# Approximate values from a learned model (not calculations)

- triclinic CsLuSc₄Zr₂N₈ (space group No. 2): ML-HSE06 high-frequency dielectric constant ε_∞ 7.3
- Pb3F8 (space group P21/c): ML-HSE06 high-frequency dielectric constant ε_∞ 3.1
- triclinic Na₂NiAlF₇ (sodium nickel aluminum fluoride) (space group No. 2): ML-HSE06 high-frequency dielectric constant ε_∞ 2.0
- Ba2CdSeS6 (space group P21/c): ML-HSE06 high-frequency dielectric constant ε_∞ 6.5
- orthorhombic BaYLiS₃ (barium yttrium lithium sulfide) (space group No. 63): ML-r2SCAN high-frequency dielectric constant ε_∞ 4.9
- rhombohedral CdAlSbTe (space group No. 160): ML-r2SCAN high-frequency dielectric constant ε_∞ (r2SCAN) 9
- monoclinic Ba₅Al₄FeS₁₂ (barium aluminum iron sulfide) (space group No. 10): ML-PBEsol+U high-frequency dielectric constant ε_∞ 4.9
- triclinic BaLaBiPdO₆ (space group No. 2): ML-r2SCAN+U and HSE06 high-frequency dielectric constant ε_∞ 6.4
- rhombohedral K₅Bi₄InTe₂S₈ (space group No. 166): ML-r2SCAN high-frequency dielectric constant ε_∞ (r2SCAN) 7.5
- triclinic BaMgS₃ (barium magnesium sulfide) (space group No. 1): ML-r2SCAN and r2SCAN+rVV10 high-frequency dielectric constant ε_∞ 4.8
- orthorhombic Pb(BF₄)Cl (space group No. 31): ML-r2SCAN high-frequency dielectric constant ε_∞ 3.0
- tetragonal Ag₂ZnGeTe₄ (space group No. 82): ML-r2SCAN high-frequency dielectric constant ε_∞ (r2SCAN) 12
- RbNaSiF6 (space group P312): ML-HSE06 high-frequency dielectric constant ε_∞ 1.9
- tetragonal CsNa₃Li₁₂Si₄O₁₆ (space group No. 87): ML-HSE06 high-frequency dielectric constant ε_∞ 2.6
- Tl2Bi4TeW2O18 (space group P-1): ML-r2SCAN+U and HSE06 high-frequency dielectric constant ε_∞ 5.5
- Hg2Cd3TeSe4 (space group Imm2): ML-r2SCAN high-frequency dielectric constant ε_∞ (r2SCAN) 9